The following values are all machine-learning estimates of the named functional's results, rather than calculations or measurements. Some random noise has been added.

The ML-estimated DFT-HSE06 result for the overall cluster binding energy (all species neutral, positive when more stable than the fully separated parts) of a vacant site bordered by one As and two Sb in substitutional positions in diamond cubic elemental silicon (Fd-3m) is 4.4 eV.
For the S_O-Be_La complex in hexagonal lanthanum sesquioxide, the binding energy (positive if they attract) (between neutral defects) at the ML-estimated DFT-HSE06 level of theory is 0.37 eV.
ML-estimated DFT-r2SCAN | erbium on silicon(111) with nitrogen on the Si sublattice at the interface (remark: an idealized interface) | interfacial segregation energy (energy at the preferred interface site, taking the semiconductor interior as zero) | -1.84 eV
The entry for calcium(001) deposited over hydrogen at 1.00 monolayer coverage on B-terminated zirconium diboride (0001) (remark: not checked against measurements) records the ML-estimated DFT-r2SCAN relaxed separation energy per unit area as 2.3 J/m2.
The ML-estimated DFT-HSE06 prediction for the binding energy (drop in energy from two distant neutral defects to one neutral pair) of the nearest-neighbour pair of an empty Mo lattice site and substitutional arsenic on the S site in single-layer molybdenum disulfide is 1.76 eV.
If you need the pair binding energy (neutral defects, energy released on pairing) for a sulfur interstitial defect adjacent to substitutional platinum in diamond cubic elemental silicon, ML-estimated DFT-HSE06 gives about 0.7 eV.
In ML-estimated DFT-HSE06, the E_b (neutral pair from neutral constituents, positive means attraction) associated with the Br_Si–Mn_i pair in diamond cubic Si is 1.8 eV.
The ML-estimated DFT-HSE06 result for the interstitial-to-cluster binding energy of the aluminum interstitial added to the dopant-decorated vacancy In3V in α-germanium (remark: all defects neutral) is about 2.50 eV.
For reference, the ML-estimated r2SCAN+rVV10 relaxed work of separation for ruthenium aluminide (110) on titanium carbide (001) with 0.33 ML of nitrogen where the two meet (remark: this method has passed no lab check, and failed one on pairs that react) is 2.9 J/m2.
Based on ML-estimated DFT-HSE06, the binding energy (positive if they attract) (between neutral defects) for Ru on W's site next to Ti on W's site in 2H-WSe2 (P63/mmc) is estimated at about 0.7 eV.
In ML-estimated DFT-HSE06, the binding energy of the complex (> 0 is attractive) for neutral pair from neutral constituents associated with zinc at an interstitial site complexed with a nickel-for-aluminum substitution (Zn_i–Ni_Al) in θ-Al2O3 is 3.0 eV.
Turning to substitutional boron on the Si site where a-Ti0.6Zn0.4O1.6 meets SiGe(100) (remark: an idealized interface; a learned potential made the glass), the ML-estimated DFT-r2SCAN bulk-to-interface segregation energy amounts to -0.36 eV.
Next is cobalt(0001) on thorium dioxide (111) with 2.1 atoms of chlorine per square nanometre trapped beneath the film (remark: not checked against measurements), where ML-estimated DFT-r2SCAN puts the work of separation (relaxed, with the impurity staying on whichever surface gives the lower energy) at 0.35 J/m2.
As for a pair made of the tungsten interstitial and the silver interstitial in 4H-silicon carbide, the binding energy (positive if they attract) (between neutral defects) with ML-estimated DFT-HSE06 comes out at 2.4 eV.
